Estimates, from a fitted model

For each compound: ML-estimated low-frequency dielectric constant; ML-estimated Debye temperature [K]
TbGaO3 is 16, 511
V₃Te₂O₈F₇ is 18, 290
SrHfSi3O9 is 7.8, 516
Be₀.₃Mg₀.₇O is 10, 928
MgFe₂GeN₄ is 14, 542
Sr₅Ta₃.₄₄Nb₀.₅₆O₁₅ is 34, 393
ZnAlSiO4(OH) is 7.5, 615
Ba2Fe0.04In0.96NbMo0.02O6.06 is 32, 453
Li3.12As0.04P0.96O4 is 5.9, 648
BaGa₂SiH₄O₈ is 9, 414
Ca₄PrLa₃O₁₀ is 25, 418
SrHoAlO₄ is 15, 533
K₂WS₄ is 8, 168
copper(II) iodide is 7.9, 134
magnesium nitrate is 4.5, 355
Ti₀.₃Ge₀.₇O₂ is 21, 687
Li₄TeRuO₆ is 13, 422
RbBa₂PCl₂ is 10, 193
Zn₃Ga₃As₂P₃ is 14, 342
Ba₀.₅₉Sr₀.₄₁MnO₃ is 35, 427
LaBiO₃ is 36, 264
Co3Bi2O6 is 19, 303
K₂CrGe₃HO₉ is 7.4, 403
TiCO₃ is 19, 485
Na₂TmP₃Cl₁₀O₅ is 5.2, 207
Cs2TeO4 is 7.0, 172
K₂MgSnS₄ (space group Fm-3m, #225) is 9, 234
Ba₁.₉₂Nd₀.₀₁₂Pr₀.₀₂₈Ce₀.₀₄MgSi₂O₇ is 9, 427
Bi₃BSO₉ is 29, 284
Rb₁.₈₄K₀.₁₆HgO₂ (space group I4/mmm, #139) is 7.0, 165
CsSc₃Pd₂Se₂O₁₁ is 10, 314
tantalum pentaiodide is 7.6, 99.3